Neural-network predictions for materials that may not exist (not calculations)

Compound  Symmetry  System  Theory  Remark  Result
Nb2RuPtSn2  I-42d, no. 122  tin monovacancy  ML-r²SCAN with HSE06 band edges  further charges may be stable  ε(-/0) − Ev 0.61 eV
LiAm(CO3)2  Pmmm, no. 47  carbon monovacancy  ML-HSE06  further charges may be stable  ε(0/+) − Ev 0.71 eV
ZrN(110) (rock salt structure)–NiAl(110) interface  -  -  ML-r²SCAN+rVV10  this method failed a lab check  ideal work of separation 2.90 J/m^2
Mn2Fe3Ga  P6_3/mmc, no. 194  -  ML-r²SCAN  -  heat of formation -0.07 eV per atom
CaZnSi2P4  I-4, no. 82  -  ML-r²SCANh  -  static dielectric constant 14.0
MoGe2O7  Ima2, no. 46  -  ML-r²SCAN+U  -  bulk modulus B0 35.5 GPa
Pbcn Mo2C(101) on P63/mmc InGaO3(10-12)  -  -  ML-r²SCAN+rVV10 with HSE06 band edges  this method failed a lab check  n-SBH -0.14 eV
Ca2ZnBi2  Cmc2_1, no. 36  -  ML-HSE06  -  estimated band gap 0.22 eV
BiOF  Pbca, no. 61  -  ML-r²SCAN and r²SCAN+rVV10  -  electronic part of the relative permittivity (εel) 4.45
BaSr3As2P6  P2_1/c, no. 14  -  ML-r²SCAN  -  electronic contribution to the dielectric constant from r2SCAN 8.2
Ru21Sn2Si6  Fm-3m, no. 225  (311) surface plane  ML-r²SCAN  -  WF 4.64 eV
IAl4  R-3m, no. 166  -  ML-r²SCAN  -  elastic shear modulus 16.6 GPa
ScTiSbO6  P2_1/c, no. 14  -  ML-r²SCAN+rVV10  -  estimated band gap 3.08 eV
Zr3Ta10N20  Pnnm, no. 58  neutral nitrogen monovacancy, N-rich conditions  ML-r²SCAN  -  formation energy E_f 1.24 eV
AuY gate on a-SiO2  -  -  ML-r²SCAN  a learned potential made the glass  work of adhesion Wad for rigid separation 2.00 J/m^2
Al2Zn  P-6m2  (0001) surface  ML-r²SCAN  -  surface energy 0.77 J/m^2
Sn(100) on Cu2O(111) (cuprite structure)  -  -  ML-r²SCAN+rVV10 with HSE06 band edges  -  n-SBH 0.93 eV
CaPd2As2  P4/mmm, no. 123  (001) surface plane  ML-r²SCAN  -  surface energy 0.75 J/m^2
ZrC(100) contact to ML ZrNCl  -  -  ML-r²SCAN+rVV10 with HSE06 band edges  this method failed a lab check  n-SBH 0.05 eV
Ca8PoS7  R-3m, no. 166  -  ML-r²SCAN and r²SCAN+rVV10  -  static dielectric constant 11.5
VCr2Ru  F-43m, no. 216  -  ML-r²SCAN  -  heat of formation -0.06 eV per atom
Nb2NiSn  Pmma, no. 51  -  ML-r²SCAN  -  heat of formation -0.17 eV per atom
Ba3In2Te4  P-3m1, no. 164  -  ML-r²SCAN+rVV10  -  heat of formation -1.43 eV per atom
Cu2MgSiSe2S2  C2, no. 5  (100) surface plane, from the bulk band edges  ML-r²SCAN  -  ionisation energy 4.92 eV
junction between PbSnO3 and BaxPb1−xHfO3 (x = 0.5) (substrate: KNbO3(001))  -  -  an ML model of a dielectric-dependent hybrid + SOC  this method failed a lab check  CBM of Ba0.5Pb0.5HfO3 relative to PbSnO3 0.78 eV
bcc Nb  -  dilute Zn impurity  ML-r²SCAN  -  impurity solution energy relative to its pure element -0.06 eV
ZnCu4Ag2PbO8  Pm, no. 6  -  ML-r²SCAN+rVV10  -  elastic shear modulus 26.5 GPa
Sr2Mg2CrH8  R-3m, no. 166  (0001) surface plane  ML-r²SCAN  -  ionisation energy 2.34 eV
ZrRh3(111)/Bi2Te3(0001)  -  -  ML-r²SCAN+rVV10 with HSE06 band edges  this method failed a lab check  n-SBH -0.66 eV
SrVTeS6  P312, no. 149  -  ML-r²SCAN  -  bulk modulus B0 39.1 GPa
junction between AlAs1−xPx (x = 0.0625) and GaAs1−xPx (x = 0.25) (substrate: GaP(110))  -  -  ML-HSE06 + SOC  this method failed a lab check  VBM of AlAs0.9375P0.0625 relative to GaAs0.75P0.25 -0.48 eV
CeMg6Zr2Ag3Au24  P-6m2, no. 187  -  ML-HSE06  -  estimated band gap 0.00 eV